Estimates, from a fitted model

# ML-estimated band gap [eV]; ML-estimated tensile modulus [gigapascals]; ML-estimated bulk modulus [GPa]; ML-estimated thermal conductivity [W m⁻¹ K⁻¹]
Rb₂Te₅: 0.90, 23.6, 15, 0.73
K2Co2Se0.6S2.4O12: 3.65, 57, 41, 2.1
GaBiWO6: 3.25, 154, 130, 2.1
Eu₂CuGe₂S₆O: 1.96, 64, 53, 1.4
CsCu₂SiS₄: 3.10, 60, 52, 0.8
Ba₂YGa₀.₈₅Al₀.₁₅Te₅: 1.14, 42.9, 33, 0.65
AgAlCr4S8: 1.62, 96, 90, 2.3
Cu₆Mn₃P₄S₁₂: 2.21, 66, 66, 1.8
GaAs₀.₉₆Sb₀.₀₄: 1.26, 109, 72, 20
KGdGeSe₄ (P2₁): 2.33, 31.9, 24, 0.9
AlTaSe4: 1.13, 50, 32, 2.0
Pr₄Hf₃O₁₂ (P1̄): 4.99, 211, 160, 2.6
C₈.₉N₀.₁H₁₀: 3.22, 11.7, 9, 4.6
IrP4 (P-1): 0.51, 275, 170, 25
KNbS₄Ag₂: 2.36, 26.3, 24, 0.67
TeC5BrO5: 2.91, 16.8, 12, 2.2